Estimates, from a fitted model

# ML-estimated band gap [eV]; ML-estimated Hill shear modulus [GPa]; ML-estimated formation energy [eV/atom]
HgBiSe2 is 0.60 17.1 -0.27
Er2Cr3O12 is 2.39 27.2 -2.4
CsNbSe1.5Ge0.5O7 is 3.82 26.0 -1.9
RbYTe0.5Se1.5O6 is 4.10 18.7 -2.0
Li2In2GeS0.1Se5.9 is 2.35 15.6 -0.8
Ho0.4Er0.6Ni0.96Sb is 0.15 59 -1.0
RbSrI3 is 4.91 6.4 -1.9
Si0.026Ge0.966Sn0.0016Bi0.0064 is 0.64 45.3 0.00
Cs2LiNb0.05V0.95S4 is 2.17 8.2 -1.3
Na0.6K0.4InS2 is 2.87 21.9 -1.1
K1.75Cs0.25S is 2.61 9.6 -1.3
Tb2SiO4(GeO3) is 5.84 66 -3.3
CaZnSeO is 3.46 31.2 -2.0
TlPb0.7Sn0.3I3 is 1.93 7.8 -0.61
LiCr2CuSe4 is 0.71 29.5 -0.78
YBi1.93Sb0.07ClO4 is 2.42 37.7 -2.2
CuAlBO4 is 3.40 97 -2.5
CsSiGaSe4 is 2.99 11.0 -1.0
Cs2Co2Te3O9 is 3.31 17.0 -1.4
Cs6Al2HCl13 is 6.72 5.9 -2.1
tetragonal Bi1.6Sb0.4YO4Cl (P4/mmm) is 2.25 38.1 -2.2
Al0.92Ga0.08As0.56Sb0.44 is 1.60 36.5 -0.42
Sr4FeSbO8 is 2.17 64 -2.6
CrIO is 1.71 23.3 -1.5
Tl2In0.9Dy0.1GaSe4 is 1.62 14.8 -0.63
NaNdCO3 is 4.57 31.0 -2.5
Na0.5GePb0.95Sn0.8S4 is 1.93 16.1 -0.57
CaCu2O0.75S2.25 is 1.15 27.9 -1.1
CuSnIrSe4 is 0.65 29.2 -0.44
Ho4Te3S4 is 1.47 24.5 -1.9
Gd2Te4SeO14 is 3.95 27.4 -1.8
Bi1.4In0.6Se3 is 0.66 16.0 -0.39